Neural-network predictions for real and hypothetical materials (not calculations):

Compound; Functional; Remark; φBn [eV]
Fm-3m LaH2(111) on P63/m Si3N4(0001); ML-r²SCAN+rVV10 with HSE06 band edges; this method failed a lab check; 3.71